Values estimated by a neural network for known or invented materials (not calculations):

RuTe7Se32 (P1, #1) was studied in ML-r²SCAN+rVV10, where its hole mass equals 2.9 m_e. Within ML-r²SCAN+rVV10, Cs9Mn3H14C14N15 (Pc) is found to have a hole mass of 15 m_e. Within ML-r²SCAN+U, CoLuLa3BaO8 (Pm, #6) is found to have a hole mass of 6 m_e. Within ML-r²SCAN+rVV10, C18H38P4O8 (P-1, #2) is found to have a hole mass of 11 m_e. KNa4VGe2Se8 (P-1) was studied in ML-r²SCAN+rVV10, where its hole mass equals 8 m_e. Within ML-r2SCAN, CoGa2S4 (I-42m) is found to have a hole mass of 2.6 m_e. Within ML-r²SCAN+rVV10, Cs2NaYI6 (Fm-3m) is found to have a hole mass of 1.2 m_e. Within ML-r²SCAN+rVV10, BiPd3O2(SeO3)2I (Pmmn) is found to have a hole mass of 1.8 m_e.